These calculated values have been blurred a little, so none is exact

formula  symmetry  system  theory  remark  result
β-Si3N4  P63/m, hexagonal  He_i migration, net charge 0  approximate DFT-HSE06  -  Em along [0 0 1] 0 eV
BN  P63/mmc  Zn migration by the interstitial mechanism, hexagonal, charge 0  approximate DFT-r2SCAN  -  migration energy for two-dimensional diffusion in the (0 0 1) plane 0.17 eV
3C-SiC  F-43m, cubic  As_i migration, singly positive, unpaired electrons: 2  approximate DFT-r2SCAN  If the spin changes on the way, to 0 unpaired electrons, the barrier in r2SCAN could be as low as 3.18 eV; If the spin changes on the way, to 0 unpaired electrons, the barrier in HSE06 could be as low as 3.10 eV  E_mig for 3D diffusion 3.4 eV
Ge  Fd-3m  Ga migration by the interstitial mechanism, diamond-cubic, charge +1  approximate DFT-r2SCAN  -  E_mig for 3D diffusion 0.79 eV